1. BiO<sub>6</sub>V<sub>2</sub>Zr in R3: ML-r2SCAN+U Pugh's ductility index (B/G) 2.78
2. AgRh<sub>2</sub>Y<sub>5</sub> in I4/mcm: ML-r²SCAN Debye characteristic temperature 191 K
3. hexagonal Al<sub>5</sub>C<sub>3</sub>N(0001) covered by hexagonal ZnO(0001)A: ML-r2SCAN+rVV10 interface dipole 0.29 eV
4. N<sub>3</sub>SeZr<sub>4</sub> in Cmmm: ML-r²SCAN imaginary part of the interband dielectric function at 5 eV 5.54